According to ML-r2SCAN, Y₅Au₂In (I4/mcm) has an energy of formation of -0.70 eV/atom. According to ML-r2SCAN, Zn₁₃Sb₅Ru₂ (Amm2) has an energy of formation of -0.05 eV/atom. At the ML-r2SCAN level, Cu₂GaAl (Pmmn) shows an energy of formation of -0.13 eV/atom. According to ML-HSEsol, Tl₃Ga₁₁ (Cm) has an energy of formation of 0.07 eV/atom.